Neural-network predictions for possibly hypothetical materials (not simulated directly):

Na2B12H12 [R3m] was studied in ML-HSE06, where its predicted band gap equals 7.0 eV.
KNaCa2Gd4In2Ti2O16 [Cmm2, No. 35] was studied in ML-HSE06, where its predicted band gap equals 4.4 eV.
Within ML-HSE06, La(SiN2)F [Cmcm] is found to have a predicted band gap of 3.6 eV.
Within ML-HSE06, ScTe5 [Cm] is found to have a predicted band gap of 0.0 eV.
Within ML-HSEsol, HgZn15Be16Te32 [I-4m2, No. 119] is found to have a predicted band gap of 2.4 eV.
BaSiAg2 [P21/c, No. 14] was studied in ML-GW (G0W0 from HSE06), where its predicted band gap equals 0.5 eV.
Within ML-HSEsol, Rb8K8Mg7RuO16 [P21, No. 4] is found to have a predicted band gap of 2.2 eV.
Within ML-HSE06, BaMnF6 [R-3m, No. 166] is found to have a predicted band gap of 5.3 eV.
CaBi2SnO6 [R3] was studied in ML-HSE06, where its predicted band gap equals 4.2 eV.
Ba3PbS4 [Pm-3m, No. 221] was studied in ML-HSE06, where its predicted band gap equals 2.0 eV.
HgP2 [R3m] was studied in ML-HSE06, where its predicted band gap equals 0.7 eV.
β1-K2ThF6 was studied in ML-HSE06, where its predicted band gap equals 9.1 eV.
Within ML-GW (G0W0 from r2SCAN), SrZnOSe [Pnma, No. 62] is found to have a predicted band gap of 3.9 eV.
Zr3SiSe4S6 [Cc] was studied in ML-HSE06, where its predicted band gap equals 1.6 eV.
Within ML-HSE06, Ba2LaSbO6 [R-3] is found to have a predicted band gap of 5.9 eV.
Within ML-DD-r2SCANH with spin-orbit coupling, Y5AgS8 [I-4, No. 82] is found to have a predicted band gap of 2.7 eV.
Within ML-HSE06, CaGa2Se4 [P2/m, No. 10] is found to have a predicted band gap of 2.4 eV.
K2Li2V2O6·2H2O [P21/c, No. 14] was studied in ML-HSE06, where its predicted band gap equals 4.0 eV.
Within ML-HSE06, CsSrVS4 [P21/m] is found to have a predicted band gap of 2.5 eV.
NaCu3Te2 [R-3m, No. 166] was studied in ML-HSE06, where its predicted band gap equals 1.1 eV.
CuCoGeS4 [Imma] was studied in ML-HSE06, where its predicted band gap equals 1.2 eV.
Within ML-HSE06, C2H13B11LiNO [C2/m, No. 12] is found to have a predicted band gap of 5.8 eV.
Au12Zn3Ga [P4/mmm] was studied in ML-HSE06, where its predicted band gap equals 0.0 eV.
Within ML-HSE06, AlRuO6F4 [P21/c, No. 14] is found to have a predicted band gap of 2.2 eV.
Within ML-HSE06, LiAg2AsS4 [I-42m, No. 121] is found to have a predicted band gap of 2.0 eV.
Within ML-HSE06, C9H14Cl2OSr [P21] is found to have a predicted band gap of 5.7 eV.
Na3Li2UO6 [C2/m, No. 12] was studied in ML-HSE06, where its predicted band gap equals 3.6 eV.
Within ML-HSE06, NbMo2Se2S4 [R3m] is found to have a predicted band gap of 0.0 eV.
SrBr2 [P-3m1, No. 164] was studied in ML-HSE06, where its predicted band gap equals 5.6 eV.
RbCrGeSe2S2 [R3] was studied in ML-HSE06, where its predicted band gap equals 2.1 eV.
Within ML-HSE06, RbK2AlAs2 [Ibam, No. 72] is found to have a predicted band gap of 1.5 eV.
Within ML-HSE06, Ag2ZnGeTe4 [I-4, No. 82] is found to have a predicted band gap of 0.9 eV.